Properties predicted by machine learning for known or invented materials (not first-principles results).

When a pair of Sn_Ir and Ir_Sn antisite defects in Sn10Ir3 in P6_3/mmc (charge: 0) is calculated with ML-DFT-r2SCAN, the energy to exchange two nearby atoms is 2.5 eV.
We ran ML-r2SCAN+U on BiFe3V9O18 in Fdd2 and found that its bulk modulus is 176 GPa.
When C6H15BrN3NaO3 in P31c is calculated with ML-r2SCAN+rVV10, the electron effective mass is 0.8 m_e.
We ran ML-DFT-r2SCAN on AgHC2O2 in P-1 and found that its bulk modulus is 36 GPa.